crystal; symmetry; system; theory; remark; result
tungsten (W); Im-3m, no. 229; isolated Ru impurity; ML-r2SCAN; -; solution enthalpy referenced to the pure solute element 0.86 eV
fcc rhodium; -; isolated Ga impurity; ML-r2SCAN; -; solution enthalpy referenced to the pure solute element -1.23 eV
RbNaY2O4; P6_3, no. 173; T/K = 300; ML-r2SCAN; -; k_L (no isotope scattering) 5.1 W/m-K
melt-quenched amorphous Si0.4Sr0.35Y0.14P0.11O0.65N0.65; -; -; ML-r2SCAN; a learned potential made the glass; ε(0) 11.9
Na2LiNp3Tl3Cl18; P-1, no. 2; -; ML-r²SCAN+rVV10; -; E_form -1.95 eV per atom
melt-quenched amorphous (SiO2)0.737(SrO)0.168(La2O3)0.053(MgO)0.042; -; -; ML-r2SCAN; a learned potential made the glass; formation energy per atom -3.08 eV per atom
LiYMg2Cd4Te8; P-3m1, no. 164; -; ML-r²SCAN+rVV10; without LO-TO splitting; top zone-centre optical mode 286 cm⁻¹
Li5AgSb2; I-42d, no. 122; -; ML-r²SCAN+rVV10; -; predicted energy band gap 0.98 eV
NbNiLa; Imma, no. 74; -; ML-r2SCAN; -; bulk modulus K 96 GPa
calcium peroxide (CaO2); C2/c, no. 15; I_O center; ML-r²SCAN with HSE06 band edges; further charges may be stable; (0/+1) CTL above the VBM 1.94 eV
amorphous ZrO2 covered by crystalline MoBa, with 7 interfacial O atoms per nm²; -; -; ML-r2SCAN; "a learned potential made the glass; this method failed a lab check"; effective workfunction Φ_eff 3.44 eV
MgCu2 deposited on Si(001), with Mg segregated at the interface; -; -; ML-r2SCAN; -; interface energy per unit area 0.69 J m-2
Bi2TeO6; Pca2_1, no. 29; V_O center, at the allowed chemical potentials that minimize its formation energy; ML-r²SCAN with HSE06 band edges; further charges may be stable; formation energy (E_F = E_g/2) 0.84 eV
Nb2AlC deposited on c-BN(110); -; -; ML-r2SCAN; -; interface energy per unit area 2.76 J m-2
junction between LaLu0.25Sc0.75O3 and PbTiO3 on a (001) LaScO3 substrate; -; -; an ML model of a dielectric-dependent hybrid + spin-orbit coupling; this method failed a lab check; conduction band offset (second layer relative to the first layer) -2.94 eV
Sc2Nb6N7; C2; -; ML-r2SCAN; -; E_form -1.51 eV per atom